These notes report only estimates from a machine-learned model of what the named methods would give, not calculations or measurements. Some random noise has been added.

The estimated r2SCAN value of the film-substrate work of separation (including relaxation, with the impurity remaining on the surface where it is more stable) for B-ended aluminium diboride-type ScB2(0001) covered first with 3.6e14 O atoms per square centimetre and then with Sn(100) (remark: not checked against measurements) is 1.3 J/m².
For a film of Al3Sc(111) on B-ended aluminium diboride-type HfB2(0001) with 4.5 atoms/nm² of C at the interface (remark: not checked against measurements), the estimated r2SCAN work of separation (relaxed separated slabs minus the joined interface, per unit area, with the impurity on its preferred side) is about 3.0 J/m2.
At the estimated r2SCAN+rVV10 level, the work of separation for an interface holding 14.4 atoms of Mn per square nanometre between NiAl(110) and W5Si3-type Mo5Si3(101) (remark: this method has passed no lab check, and failed one on pairs that react) is 4.2 J/m².
When a film of CuPd(110) on VN(001) (rock salt structure) with Ti at 0.17 monolayer coverage at the interface (remark: this method has passed no lab check, and failed one on pairs that react) is treated with estimated r2SCAN+rVV10, the impurity-modified work of separation is 2.1 J/m2.
Estimated r2SCAN predicts the relaxed separation work for the Ni(001)/X2 oxyorthosilicate-type Y2SiO5(001) interface after the addition of a sheet density of 6.2e14 P atoms per cm² (remark: not checked against measurements) to be about 0.8 J/m².
The value we adopt for the estimated r2SCAN+rVV10 work of separation (relaxed, with the impurity staying on whichever surface gives the lower energy) of the Au(001)/TaB(101) (CrB structure) stack with a sheet density of 2.5e14 C atoms per cm² between the layers (remark: this method has passed no lab check, and failed one on pairs that react) is 2.55 J/m².
Evaluating the work of adhesion (energy per area to part the interface into relaxed surfaces, leaving the impurity where the energy is lower) for the interface between Mo(110) and NaCl(110) (rock salt structure) containing 2/3 ML of B (remark: not checked against measurements) with estimated r2SCAN gives 0.4 J/m2.
In estimated r2SCAN+rVV10, the relaxed work of adhesion associated with a film of V(110) on V-ended SrVO3(001) (cubic perovskite structure) with Ti at a coverage of 2/3 ML at the interface (remark: this method has passed no lab check, and failed one on pairs that react) is 4.30 J/m².
